PbSnMgO5 (#15), 300 K by ML-DFT (r2SCAN) → lattice thermal conductivity of a polycrystal with 100 nm grains 4.12 W m-1 K-1
MgZrAs2O8 (#33), 300 K by ML-DFT (r2SCAN) → lattice thermal conductivity of a polycrystal with 100 nm grains 2.44 W m-1 K-1
Bi2Ra4O (#107), 300 K by ML-DFT (r2SCAN) → lattice thermal conductivity of a polycrystal with 100 nm grains 0.71 W m-1 K-1
BeZnTeO3F2 (R-3m), at 300 K by ML-DFT (r2SCAN) → lattice thermal conductivity of a polycrystal with 100 nm grains 2.44 W m-1 K-1
Sr3ZrSe5 (C2/m), at 300 K by ML-r2SCAN+rVV10 → lattice thermal conductivity of a polycrystal with 100 nm grains 1.28 W m-1 K-1
ScAgBaS3 (#63), 300 K by ML-r2SCAN+rVV10 → lattice thermal conductivity of a polycrystal with 100 nm grains 1.43 W m-1 K-1
In3Nb4ScO16 (#6), 300 K by ML-DFT (r2SCAN) → lattice thermal conductivity of a polycrystal with 100 nm grains 3.51 W m-1 K-1
BiAg2YSr2Se6 (#88), 300 K by ML-r2SCAN+rVV10 → lattice thermal conductivity of a polycrystal with 100 nm grains 0.61 W m-1 K-1
ordered Ba0.5Sr0.5Te (#123), 300 K by ML-DFT (r2SCAN) → lattice thermal conductivity of a polycrystal with 100 nm grains 4.29 W m-1 K-1
ZnNa4SAs2 (#12), 300 K by ML-DFT (r2SCAN) → lattice thermal conductivity of a polycrystal with 100 nm grains 1.12 W m-1 K-1
Cd2CuSr2P3 (#194), 300 K by ML-DFT (r2SCAN) → lattice thermal conductivity of a polycrystal with 100 nm grains 2.42 W m-1 K-1
Sn3SeO6 (R-3), at 300 K by ML-r2SCAN+U → lattice thermal conductivity of a polycrystal with 100 nm grains 2.07 W m-1 K-1
Sr3ZnNi16O20 (C2/m), at 300 K by ML-DFT (r2SCAN) → lattice thermal conductivity of a polycrystal with 100 nm grains 4.27 W m-1 K-1
Cr3CaO5 (#63), 300 K by ML-r2SCAN+U → lattice thermal conductivity of a polycrystal with 100 nm grains 7.9 W m-1 K-1
HoYO3 (#185), 300 K by ML-DFT (r2SCAN) → lattice thermal conductivity of a polycrystal with 100 nm grains 5.8 W m-1 K-1
Na4Ga3Sn3O12AlH4 (#218), 300 K by ML-DFT (r2SCAN) → lattice thermal conductivity of a polycrystal with 100 nm grains 1.86 W m-1 K-1